ML-HSE06 with spin-orbit coupling predicts that Ag3NbTe4 (P-43m) has a predicted energy gap of 1.53 eV.
ML-DFT-HSE06 predicts that Rb3Ta3Zn2Cd2Te3O22 (P-1) has a predicted energy gap of 3.98 eV.
ML-DD-r²SCANH predicts that Hf7ThO16 (P-4m2) has a predicted energy gap of 6.95 eV.
ML-DFT-HSE06 predicts that Na2PuMn4N5 (R-3) has a predicted energy gap of 0.43 eV.
ML-DFT-HSE06 gives LuVC2 (P63/mmc) a predicted energy gap of 0.00 eV.
ML-DFT-HSE06 predicts that NaTa3O8 (Ibam) has a predicted energy gap of 4.40 eV.
ML-DFT-HSE06 predicts that Na3I2F (P-3m1) has a predicted energy gap of 4.54 eV.
ML-DFT-HSE06 predicts that Fr2LiTlF6 (Fm-3m) has a predicted energy gap of 5.08 eV.
ML-GW (G0W0@HSE06) gives LiCd2GaS4 (Pmn21) a predicted energy gap of 3.82 eV.
ML-DFT-HSE06 gives AgCuSb2S4 (C2/c) a predicted energy gap of 1.80 eV.
ML-DFT-HSE06 predicts that RaCu2ThS4 (Cm) has a predicted energy gap of 2.18 eV.
ML-DFT-HSE06 gives Li5WSbO8 (P-4) a predicted energy gap of 5.08 eV.